Machine-learning estimates, not calculations

Mo (111) (Im-3m) deposited on HfB2 (10-11) (P6/mmm) by ML-estimated r²SCAN+rVV10 → W_sep 3.87 J/m²
ZrC (100) (Fm-3m) deposited on KLaTe2 (10-14) (R-3m) by ML-estimated r²SCAN+rVV10 (remark: this method failed a lab check: work of separation) → W_sep 0.6 J/m²
HfGe2 (010) (Cmcm) deposited on HgPo (110) (Fm-3m) by ML-estimated r²SCAN+rVV10 → W_sep 1.65 J/m²
Cd (10-11) (P63/mmc) deposited on RbO (011) (Immm) by ML-estimated r²SCAN+rVV10 (remark: this method failed a lab check: work of separation) → W_sep 0.43 J/m²
MoN (10-10) (P63mc) deposited on ZrH2 (101) (I4/mmm) by ML-estimated r²SCAN+rVV10 → W_sep 2.86 J/m²
In (101) in contact with YTaO4 (−111) (M′-fergusonite structure) by ML-estimated r²SCAN+rVV10 (remark: this method failed a lab check: a work of adhesion's change between two substrates) → W_sep 0.46 J/m²
MoP (10-10) (P-6m2) deposited on TaN (10-11) (P-6m2) by ML-estimated r²SCAN+rVV10 → W_sep 3.78 J/m²
Hf3Ge2 (110) (P4/mbm) deposited on Sr3GeO (100) (Pnma) by ML-estimated r²SCAN+rVV10 (remark: this method failed a lab check: work of separation) → W_sep 1.63 J/m²
Na (110) (Im-3m) deposited on MoC (11-20) (P-6m2) by ML-estimated r²SCAN+rVV10 → W_sep 1.46 J/m²
HfSi (001) (Pnma) deposited on CoSn2 (101) (I4/mcm) by ML-estimated r²SCAN+rVV10 → W_sep 1.96 J/m²
SrMg2As2 (0001) (P-3m1) deposited on SbI3 (0001) (R-3) by ML-estimated r²SCAN+rVV10 → W_sep 0.46 J/m²
YB12 (100) (Fm-3m) deposited on HfGe2 (010) (Cmcm) by ML-estimated r²SCAN+rVV10 → W_sep 3.39 J/m²
SiC (110) (F-43m) deposited on CuAlS2 (110) (I-42d) by ML-estimated r²SCAN+rVV10 → W_sep 1.68 J/m²
NdZn (100) (Pm-3m) deposited on PtTe (0001) (R-3m) by ML-estimated r²SCAN+rVV10 → W_sep 1.96 J/m²
InGaP2 (100) (P-4m2) [zincblende (110)] deposited on PrOI (001) (P4/nmm) by ML-estimated r²SCAN+rVV10 → W_sep 0.2 J/m²
BeAl2O4 (101) (Pnma) deposited on Cr2O3 (01-12) (R-3c) by ML-estimated r²SCAN+rVV10 → W_sep 2.71 J/m²
PtGe (011) (Pnma) deposited on Dy2O3 (110) (Ia-3) by ML-estimated r²SCAN+rVV10 (remark: this method failed a lab check: work of separation) → W_sep 1.26 J/m²
Ti3SiC2 (0001) (P63/mmc) deposited on LaRh (001) (Cmcm) by ML-estimated r²SCAN+rVV10 → W_sep 3.31 J/m²
P63/mmc Pt2Si3(0001) on I41/a SrWO4(112) by ML-estimated r²SCAN+rVV10 (remark: this method failed a lab check: work of separation) → W_sep 0.85 J/m²
Pm-3n Nb3Te(110) on P21/c Sr2B2O5(001) by ML-estimated r²SCAN+rVV10 (remark: this method failed a lab check: work of separation) → W_sep 1.55 J/m²
YSi2 (10-10) (P6/mmm) deposited on TbZn (100) (Pm-3m) by ML-estimated r²SCAN+rVV10 → W_sep 2.64 J/m²
Fd-3m LaPt2(110) on Pm-3m RbCaF3(110) by ML-estimated r²SCAN+rVV10 (remark: this method failed a lab check: work of separation) → W_sep 1 J/m²
R-3m Bi4Se3(0001) on P63mc CdSe(11-20) by ML-estimated r²SCAN+rVV10 (remark: this method failed a lab check: work of separation) → W_sep 0.28 J/m²
YCu5 (10-10) (P6/mmm) deposited on PtS (101) (P42/mmc) by ML-estimated r²SCAN+rVV10 (remark: this method failed a lab check: work of separation) → W_sep 2.87 J/m²
YGe (001) (Cmcm) deposited on MoSe2 (0001) (P63/mmc) by ML-estimated r²SCAN+rVV10 (remark: this method failed a lab check: work of separation) → W_sep 0.7 J/m²
AuZn (110) (Pm-3m) deposited on AlP (110) (F-43m) by ML-estimated r²SCAN+rVV10 (remark: this method failed a lab check: work of separation) → W_sep 1.45 J/m²
Rh (110) (Fm-3m) deposited on SnO2 (110) (P42/mnm) by ML-estimated r²SCAN+rVV10 (remark: this method failed a lab check: work of separation) → W_sep 1.83 J/m²
W5Si3 (100) (I4/mcm) deposited on WN (0001) (P-6m2) by ML-estimated r²SCAN+rVV10 → W_sep 3.98 J/m²
F-43m GaAs(110) on Fm-3m Li2Te(111) by ML-estimated r²SCAN+rVV10 → W_sep 0.36 J/m²
Pd3Sn (100) (Pm-3m) deposited on AuSn4 (010) (Ccce) by ML-estimated r²SCAN+rVV10 → W_sep 2.83 J/m²
Hf3Al3C5 (0001) (P63/mmc) deposited on CaS (100) (Fm-3m) by ML-estimated r²SCAN+rVV10 (remark: this method failed a lab check: work of separation) → W_sep 0.88 J/m²
Cu2ZnGeS4 (110) (I-42m) deposited on SrSiO3 (11-1) (C2/c) by ML-estimated r²SCAN+rVV10 → W_sep 0.5 J/m²